Machine-learning estimates, not calculations

{"compound": "fluorite-type CaF2", "space_group": "Fm-3m, #225", "system": "interstitial vanadium diffusion, q = 0", "method": "surrogate r2SCAN", "migration barrier [eV]": 1.63}
{"compound": "La2O3", "space_group": "P-3m1", "system": "Au migration by the interstitial mechanism, hexagonal, charge +3", "method": "ML-estimated r2SCAN", "rate-limiting migration barrier [eV]": 1.61}
{"compound": "Si", "space_group": "Fd-3m", "system": "titanium migration by the interstitial mechanism, diamond-cubic, charge -1", "method": "surrogate r2SCAN", "migration energy [eV]": 1.74}
{"compound": "β-Ga2O3", "system": "interstitial As carrying total charge +1", "method": "ML-r2SCAN", "hopping barrier for long-range diffusion [eV]": 0.61}
{"compound": "polar orthorhombic HfO2", "system": "+3 state of the interstitial N atom", "method": "ML-r2SCAN", "migration barrier [eV]": 0.93}
{"compound": "bixbyite Y2O3", "system": "interstitial Pd atoms with charge +1", "method": "ML-HSE06", "kinetic barrier to long-range diffusion [eV]": 0.95}
{"compound": "Al2O3", "system": "Mg atom at an interstitial site carrying total charge 0, corundum", "method": "estimated HSE06", "long-range migration barrier [eV]": 1.69}
{"compound": "4H-SiC", "system": "vacancy-assisted Cr on C sites (with V_C) in the +1 charge state", "method": "ML-estimated r2SCAN", "migration barrier [eV]": 4.93}
{"compound": "CdTe", "system": "Sr on Cd moving with a neighbouring V_Cd in charge state -2, zinc-blende", "method": "ML-predicted HSE06", "migration barrier [eV]": 1.56}
{"compound": "wurtzite GaN", "system": "Re_Ga-V_Ga pair [-2]", "method": "surrogate r2SCAN", "migration barrier [eV]": 2.76}
{"compound": "zinc-blende ZnTe", "system": "mobile interstitial P carrying total charge -1", "method": "ML-estimated HSE06", "migration barrier [eV]": 0.72}
{"compound": "AlAs", "space_group": "F-43m", "system": "+1 state of P in interstitial configuration, zinc-blende", "method": "surrogate r2SCAN", "migration energy [eV]": 0.86}
{"compound": "WC-type TaN", "system": "Sr_N–V_N complex", "method": "ML-estimated r2SCAN", "kinetic barrier to long-range diffusion [eV]": 4.6}
{"compound": "Sc2O3", "space_group": "Ia-3", "system": "Re hopping via vacancies, bixbyite, on Sc's site, paired with a vacancy of Sc, charge -4", "method": "ML-estimated r2SCAN", "diffusion barrier [eV]": 2.79}
{"compound": "YOF", "space_group": "R-3m", "system": "vacancy-mediated Mn_Y (V_Y partner) carrying total charge +1, rhombohedral", "method": "surrogate r2SCAN", "migration energy [eV]": 3.38}
{"compound": "SrTiO3", "system": "diffusing As interstitials [+5], tetragonal", "method": "ML-estimated r2SCAN", "migration barrier [eV]": 2.42}